Please note that all values here are machine-learned estimates of the indicated method's results, not actual calculations or measurements. Some random noise has been added.

The entry for the Zr_i defect at the interface of Ge(110) with an overlayer of Y3Si5 (remark: an idealized interface) records the surrogate r2SCAN bulk-to-interface segregation energy as -2.7 eV.
Method: surrogate HSE06; property: incremental interstitial binding energy; structure: the defect in Ge made by adding interstitial Li to a cluster of two Zn substituted next to a vacancy (remark: all defects neutral); value: 1.66 eV.
If you need the pairing energy (isolated neutral defects minus neutral pair, positive if bound) for CaF2 (Fm-3m) containing the V_F defect and one Cd atom in place of a host Ca atom as nearest neighbours, surrogate HSE06 gives about 0.6 eV.
Entry for interstitial Mo and a single F interstitial on neighbouring sites in tetragonal SrTiO3 (remark: all defects neutral): surrogate HSE06 defect-pair binding energy = about 3.5 eV.
This section concerns a single Ni interstitial placed at the V3Ge-on-Si(001) interface (remark: an idealized interface), whose interface segregation energy (referenced to the dopant inside the semiconductor, negative if the best interface site attracts it) in surrogate r2SCAN is -1.56 eV.
For an extra Ru atom between lattice sites added to a vacant site bordered by one Zn in substitutional positions in germanium, surrogate HSE06 gives the interstitial trapping energy (energy before capture minus energy after, neutral charge states throughout) as 3.34 eV.
With surrogate r2SCAN, the interfacial segregation energy for the ZrGe2/Ge(111) heterointerface hosting substitutional In on the Ge site (remark: an idealized interface) is -0.74 eV.
